According to ML-r2SCAN, Eu5(PO4)3Cl [P63/m] has a bulk modulus B of 82 GPa.

According to ML-HSE06+SOC, the junction between Al₀.₀₆₂₅Ga₀.₉₃₇₅As₀.₄₃₇₅Sb₀.₅₆₂₅ and Zn₀.₂₅Cd₀.₁₈₇₅Mg₀.₅₆₂₅Se on InAs(001) (remark: this method failed a lab check) has a hole barrier from the first layer into the second layer of 1.7 eV.

At the ML-r2SCAN level, W and Ti on each other's sites in orthorhombic TiW₃Si₂ [No. 43] (charge: 0) shows a ΔE for site exchange of a nearby atom pair of 0.0 eV.

According to ML-r2SCAN, a dilute Mo solute in Pt has a heat of solution ΔH_sol from the pure element of -1.8 eV.

At the ML-r2SCAN and PBEsol+U level, monoclinic HfCo₂O₄ [No. 15] shows a static k value of 16.

According to ML-r2SCAN, hexagonal Gd₃MnAlS₇ [No. 173] (at 300 K) has a lattice thermal conductivity without isotope scattering of 1.7 W/m-K.

At the ML-r2SCAN+rVV10 level, trigonal KBa₂Na₅ZnBi₂As₂ [No. 156] shows a hole mass of 0.6 m_0.

At the ML-r2SCAN level, orthorhombic TmZr₈FeCuPd₆(001) surface [No. 59] shows a γ_surf of 1.4 J m⁻².

At the ML-r2SCAN+U level, BeP2O6 [P42/mnm] shows an E_f of -2.4 eV atom⁻¹.

According to ML-r2SCAN, TiLaB [Cmcm] has an E_f of -0.3 eV atom⁻¹.

At the ML-r2SCAN level, Mg and Ir on each other's sites in tetragonal Mg₂IrAg [No. 123] (charge: 0) shows a ΔE for site exchange of a nearby atom pair of 1.7 eV.

At the ML-r2SCAN+U level, ScAl2V3MoO12 [Cmm2] shows an electron band mass of 7 m_0.